Estimates, from a fitted model

# ML-estimated band-gap energy [eV]; ML-estimated Debye temperature θ_D [K]; ML-estimated volume modulus [gigapascals]
iron palladium sulfide (Fe0.5Pd0.5S) is 0.55 278 80
tetragonal neodymium niobium tantalum oxide (NdNb0.2Ta0.8O4) [I41/a] is 4.6 397 143
NaSe2AsO9 is 4.3 338 36.3
strontium selenide (SrSe3) is 1.6 215 37.0
Ba2Hf5Cl3F18 is 6.4 225 43.1
Sn3CdSrSb8Te18 is 0.42 168 33.2
sodium iron selenide (NaFeSe2) is 0.8 193 26.7
barium manganese oxide (BaMn2O8) is 1.7 267 37.9
Cu2CdGe0.14Sn0.86Se4 is 1.0 224 60
trigonal PdCdSeO6 [P-31c] is 2.3 384 129
potassium bismuth selenide (KBi3Se5) is 0.48 161 32.9
sodium rubidium lanthanum bromide (Na2.95Rb0.05La2Br9) is 5.2 165 20.3
Ca2CuO1.92Na0.08Cl2 is 2.1 345 61
bismuth yttrium telluride (Bi1.75Y0.25Te3) is 0.22 161 37.5
potassium sodium platinum iodide (KNa4Pt2I13) is 1.4 107 13.6
cubic zinc germanide (Zn2Ge) [Fm-3m] is 0.71 313 72
lutetium neodymium vanadium oxide (Lu0.1Nd0.9VO4) is 3.6 396 118
Ir0.6164C0.0536Se2 is 1.0 243 79
rubidium potassium lead chloride (Rb0.37K0.63Pb2Cl5) is 4.2 153 19.8
tetragonal Ge0.97Ti0.03O2 [P42/mnm] is 4.5 760 250
Ag2MgSiSe4 is 2.5 197 52
RbTbSe4 is 1.7 203 35.7
LaOI0.9Br0.1 is 4.8 201 33.4
CeV2SbO8 is 1.9 414 103
TeS2 (tellurium disulfide) is 1.8 177 16.3
tin rhenium bromide (Sn2ReBr6) is 2.2 124 16.9
CdBaGeSe4 is 2.6 186 30.3
Cs2AgBiBr2.28Cl3.72 is 2.6 149 25.4
Sb2Se2.9S0.1 is 1.2 174 29.7
Ti0.83Nb0.17S2 is 0.49 334 49.9
Cd0.9Y0.1O is 2.7 331 137
Bi0.37Dy0.63VO4 is 2.7 362 123